Surrogate-model predictions

## tetragonal Hf2Ge(112) on orthorhombic iron diselenide (010)
ML-predicted r²SCAN+rVV10 results
remark: this method failed a lab check: work of separation
work of separation per unit area: 2.4 J/m2

## P6/mmm YbSi2(10-11) on I-42d CuInTe2(110)
ML-predicted r²SCAN+rVV10 results
remark: this method failed a lab check: work of separation
work of separation per unit area: 0.9 J/m2

## hexagonal titanium(10-11) on antifluorite diiridium phosphide (100)
ML-predicted r²SCAN+rVV10 results
work of separation per unit area: 7.5 J/m2

## body-centered tetragonal indium(001) on spinel magnesium scandium sulfide (100)
ML-predicted r²SCAN+rVV10 results
remark: this method failed a lab check: work of separation
work of separation per unit area: 0.7 J/m2

## rutile ruthenium dioxide (101) on hexagonal beryllium(0001)
ML-predicted r²SCAN+rVV10 results
work of separation per unit area: 4.2 J/m2

## Fm-3m TaN(100) on C2/c BiVO4(010)
ML-predicted r²SCAN+rVV10 results
remark: this method failed a lab check: work of separation
work of separation per unit area: 2.3 J/m2

## tetragonal ditantalum silicide (112) on fcc nickel(111)
ML-predicted r²SCAN+rVV10 results
work of separation per unit area: 4.7 J/m2

## palladium(111) on top of zirconium silicate (100)
ML-predicted r²SCAN+rVV10 results
remark: this method failed a lab check: a work of adhesion's change between two substrates
interface separation energy: 1 J/m2